- Mg<sub>3</sub>In<sub>7</sub> (space group C2/m, no. 12): ML-r²SCAN estimated energy band gap 0.0 eV
- CdSe (space group Pc, no. 7): ML-r²SCAN direction-averaged coefficient of linear thermal expansion (CLTE) at 300 K 4 ppm/K
- CoP3 (space group Im-3): ML-r2SCAN+rVV10 isotopically pure average lattice thermal conductivity at 300 K (r2SCAN, BTE) 54 W m-1 K-1
- a-SiO<sub>2</sub>/a-HfO<sub>2</sub> interface with Tl–Ca oxide interlayer (cation ratio 75:25): ML-r²SCAN (remark: a learned potential made the glass; this method failed a lab check; the HfO2 is largely crystalline) threshold voltage shift -1.11 V
- Si<sub>4</sub>Zn<sub>5</sub>Al<sub>2</sub> (space group P2/m, no. 10): ML-r²SCAN formation energy per atom 0.1 eV atom⁻¹
- Ba in the Ti matrix (T = 750 K): ML-r²SCAN ΔG<sub>seg</sub> (bulk → GB) -0.6 eV
- Sc<sub>2</sub>WO<sub>6</sub> (space group P4<sub>2</sub>/mnm, no. 136), substitutional chlorine on the oxygen site, in the growth that favours it most: ML-r2SCAN with HSE06 band edges (remark: further charges may be stable) formation energy (E<sub>F</sub> = E<sub>g</sub>/2) 1.1 eV
- MnNiCr<sub>10</sub>N<sub>12</sub> (space group P4mm, no. 99), neutral missing nitrogen atom, N-rich: ML-r²SCAN formation energy E<sub>f</sub> 0.5 eV
- Ba<sub>2</sub>MgBi<sub>2</sub>F<sub>2</sub> (space group P4/nmm, no. 129): ML-r2SCAN+rVV10 formation energy per atom -2.3 eV atom⁻¹
- Au(100)/WSe<sub>2</sub> monolayer junction: ML-r2SCAN+rVV10 with HSE06 band edges (remark: this method failed a lab check) n-type Schottky barrier height 0.9 eV
- fcc Pt, Si at infinite dilution: ML-r²SCAN dissolution energy from the elemental solute -1.4 eV
- Co8O2(TeO6)(AsO4)2 (space group P21/c): ML-HSE06 estimated energy band gap 2.7 eV
- In<sub>0.6875</sub>Al<sub>0.1875</sub>Ga<sub>0.125</sub>As/In<sub>0.5625</sub>Al<sub>0.125</sub>Ga<sub>0.3125</sub>As interface grown on In<sub>0.0625</sub>Ga<sub>0.9375</sub>As(001): ML-HSE06 + SOC (remark: this method failed a lab check) band offset VBM(first layer) − VBM(second layer) 0.0 eV
- a-Ge-Sb-Se-Te (26 at.% Sb, 24 at.% Se and 18 at.% Te, balance Ge): ML-r2SCAN+rVV10 (remark: a learned potential made the glass) energy of formation 0.0 eV atom⁻¹
- (0001) Rb<sub>2</sub>Sr<sub>2</sub>Cu<sub>3</sub>Bi surface (space group R-3m, no. 166): ML-r2SCAN+rVV10 ionisation energy 1.9 eV
- (10-11) SnCaTe<sub>2</sub> surface (space group R-3m, no. 166), from the bulk band edges: ML-r2SCAN+rVV10 ionisation energy 4.2 eV
- amorphous gallium tantalum oxide (Ga<sub>0.9</sub>Ta<sub>0.1</sub>O<sub>1.6</sub>): ML-r2SCAN with HSE06's shift (remark: a learned potential made the glass; this method failed a lab check) estimated Tauc gap 3.9 eV
- (010) La<sub>4</sub>N<sub>2</sub>S<sub>3</sub> surface (space group Pnnm, no. 58), from the bulk band edges: ML-HSE06 ionisation energy 5.0 eV
- MgSTe (Te fraction 0.1875)/MgSSe (Se fraction 0.125) interface grown on GaAs(001): ML-HSE06 + SOC (remark: this method failed a lab check) band offset VBM(first layer) − VBM(second layer) 1.1 eV
- Cd<sub>0.5625</sub>Mg<sub>0.4375</sub>S<sub>0.375</sub>Se<sub>0.625</sub>/Al<sub>0.5</sub>Ga<sub>0.5</sub>As<sub>0.4375</sub>Sb<sub>0.5625</sub> interface grown on InP(001): ML-HSE06 + SOC (remark: this method failed a lab check) band offset VBM(first layer) − VBM(second layer) -1.7 eV
- YMgCo (space group C2/m): ML-r²SCAN unscreened plasma frequency 2.3 eV
- Ti<sub>2</sub>N/InGaP<sub>2</sub>(001) stack: ML-r2SCAN with HSE06 band edges (remark: this method failed a lab check) n-type Schottky barrier height 0.8 eV
- BeAlSiAs<sub>3</sub> (space group C2, no. 5): ML-r²SCAN hole effective mass 0.4 m_e
- (010) Rb<sub>2</sub>SnTe<sub>3</sub> surface (space group Cmce, no. 64): ML-r²SCAN surface energy per unit area 0.1 J m-2
- amorphous P80B16Na4: ML-r²SCAN (remark: a learned potential made the glass) energy of formation -0.1 eV atom⁻¹
- a-Te-Bi-Se (26 at.% Bi and 23 at.% Se, balance Te): ML-r2SCAN+rVV10 (remark: a learned potential made the glass) mass density 6.1 g/cm³
- CuAl2AsSe2 (space group I-4m2): ML-r2SCAN+rVV10 average electron effective mass 0.24 m_e
- SrSnS3 (space group Pnma), Li on Sr's site, in the growth that favours it most: ML-r2SCAN with HSE06 band edges (remark: further charges may be stable) formation energy (E<sub>F</sub> = E<sub>g</sub>/2) 0.9 eV
- LiZn(100) (Fd-3m) deposited on ZrO<sub>2</sub>(101) (P4<sub>2</sub>/nmc): ML-r2SCAN+rVV10 (remark: this method failed a lab check) ideal work of separation 1.0 J m-2
- film of Rh(001) on MgF<sub>2</sub>(101) (rutile structure): ML-r2SCAN+rVV10 with HSE06 band edges n-type Schottky barrier height 3.7 eV
- Mg<sub>2</sub>V<sub>2</sub>O<sub>5</sub> (space group Immm, no. 71): ML-r2SCAN+U bulk modulus B<sub>0</sub> 169 GPa
- (213) Rb<sub>2</sub>PdCl<sub>3</sub>F surface (space group Amm2, no. 38): ML-r2SCAN+rVV10 surface energy per unit area 0.3 J m-2